A fitted model's guesses for possibly hypothetical materials:

With ML-r2SCAN+rVV10, we obtain for P63/mmc Co (0001) on P6/mmm YCu5 (0001) (remark: this method failed a lab check) an interface separation energy of 3.83 J/m^2.
With ML-r2SCAN+rVV10, we obtain for Fm-3m LiI (100) on R-3m BaGeF6 (11-20) (remark: this method failed a lab check) an interface separation energy of 0.30 J/m^2.
With ML-r2SCAN+rVV10, we obtain for Pnma SrCaGe(100) on I4/m Ba2CaWO6(112) (remark: this method failed a lab check) an interface separation energy of 1.10 J/m^2.
With ML-r2SCAN+rVV10, we obtain for Cmcm YSi (010) on P63/mmc MoTe2 (0001) (remark: this method failed a lab check) an interface separation energy of 0.90 J/m^2.
With ML-r2SCAN+rVV10, we obtain for Pnma BaCO3(001) on P3221 SiO2(10-10) (remark: this method failed a lab check) an interface separation energy of 1.68 J/m^2.
Calculations on Fm-3m BaTe (100) on I-42m Zr3GeO8 (101) with ML-r2SCAN+rVV10 (remark: this method failed a lab check) yield an interface separation energy of 0.99 J/m^2.
Calculations on Im-3m Mo (100) on F-43m BN (100), lattice match 2 with ML-r2SCAN+rVV10 (remark: this method failed a lab check) yield an interface separation energy of 5.07 J/m^2.
With ML-r2SCAN+rVV10, we obtain for I4/mcm Ta5Si3 (110) on Fm-3m MnS (100) (remark: this method failed a lab check) an interface separation energy of 2.32 J/m^2.
With ML-r2SCAN+rVV10, we obtain for Pmmn Ag3Sn(001) on Fm-3m ZrO2(110) (remark: this method failed a lab check) an interface separation energy of 0.89 J/m^2.
With ML-r2SCAN+rVV10, we obtain for P63/mmc Ru (10-10) on Fddd SrN6 (001), lattice match 4 (remark: this method failed a lab check) an interface separation energy of 1.67 J/m^2.
With ML-r2SCAN+rVV10, we obtain for P-1 HfZrO4 (110) [baddeleyite (110)] on C2/m As2Te3 (001) (remark: this method failed a lab check) an interface separation energy of 0.60 J/m^2.
With ML-r2SCAN+rVV10, we obtain for Fm-3m ZrO2 (110) on Fd-3m YRh2 (110) (remark: this method failed a lab check) an interface separation energy of 2.61 J/m^2.
With ML-r2SCAN+rVV10, we obtain for P42/mnm GeO2 (110) on Cmc21 Ca3Ti2O7 (100) (remark: this method failed a lab check) an interface separation energy of 1.03 J/m^2.
With ML-r2SCAN+rVV10, we obtain for Fm-3m RbCl (110) on C2/c ZnSiO3 (100) (remark: this method failed a lab check) an interface separation energy of 0.83 J/m^2.
Calculations on Pm-3m RbMnF3 (111) on R-3m Ba3V2O8 (01-12) with ML-r2SCAN+rVV10 (remark: this method failed a lab check) yield an interface separation energy of 1.05 J/m^2.
Calculations on P63/mmc Be (0001) on Pm-3m TmTl (100) with ML-r2SCAN+rVV10 (remark: this method failed a lab check) yield an interface separation energy of 3.14 J/m^2.
With ML-r2SCAN+rVV10, we obtain for Fm-3m TiN (100) on P-62m SrAs (10-10) (remark: this method failed a lab check) an interface separation energy of 0.96 J/m^2.
Calculations on Fm-3m Al (100) on R32 Ni3S2 (01-12), lattice match 4 with ML-r2SCAN+rVV10 (remark: this method failed a lab check) yield an interface separation energy of 2.50 J/m^2.
Calculations on R-3m B(11-20) on Fm-3m Li2Te(111), fit 3 with ML-r2SCAN+rVV10 (remark: this method failed a lab check) yield an interface separation energy of 1.24 J/m^2.
With ML-r2SCAN+rVV10, we obtain for R-3m Cs2O(0001) on P63mc AlN(10-10) (remark: this method failed a lab check) an interface separation energy of 0.32 J/m^2.
With ML-r2SCAN+rVV10, we obtain for F-43m InAs (110) on Fd-3m ScNi2 (100) (remark: this method failed a lab check) an interface separation energy of 2.40 J/m^2.
With ML-r2SCAN+rVV10, we obtain for P-3m1 MgBe2N2 (0001) on C2/c BiVO4 (110) (remark: this method failed a lab check) an interface separation energy of 0.77 J/m^2.
Calculations on Fm-3m CaSe (100) on P6/mmm YSi2 (10-10) with ML-r2SCAN+rVV10 (remark: this method failed a lab check) yield an interface separation energy of 0.59 J/m^2.
Calculations on P-6m2 TaN (10-10) on I-42m Cu2CdSnS4 (001) with ML-r2SCAN+rVV10 (remark: this method failed a lab check) yield an interface separation energy of 0.61 J/m^2.
Calculations on F-43m BN (100) on Pmn21 WTe2 (001) with ML-r2SCAN+rVV10 (remark: this method failed a lab check) yield an interface separation energy of 0.39 J/m^2.
With ML-r2SCAN+rVV10, we obtain for P3221 SiO2 (10-10) on Pnnm InS (100) (remark: this method failed a lab check) an interface separation energy of 1.68 J/m^2.
Calculations on I4/mmm CaO2 (001) on Fm-3m ZrN (100) with ML-r2SCAN+rVV10 (remark: this method failed a lab check) yield an interface separation energy of 4.73 J/m^2.
Calculations on I4/m Ti5Se4 (110) on I41/amd CaCrO4 (100) with ML-r2SCAN+rVV10 (remark: this method failed a lab check) yield an interface separation energy of 1.09 J/m^2.
Calculations on Fm-3m KCl (100) on I4/mmm Ca4Sb2O (001), lattice match 2 with ML-r2SCAN+rVV10 (remark: this method failed a lab check) yield an interface separation energy of 0.43 J/m^2.
With ML-r2SCAN+rVV10, we obtain for Cmc21 K2S3 (010) on I-42m Cu2ZnGeS4 (001) (remark: this method failed a lab check) an interface separation energy of 0.73 J/m^2.
With ML-r2SCAN+rVV10, we obtain for Fm-3m MgO (100) on P4/nmm LaOF (100), lattice match 2 (remark: this method failed a lab check) an interface separation energy of 0.68 J/m^2.
With ML-r2SCAN+rVV10, we obtain for I41/amd ZrSiO4 (110) on P4/nmm ZrS (001) (remark: this method failed a lab check) an interface separation energy of 0.69 J/m^2.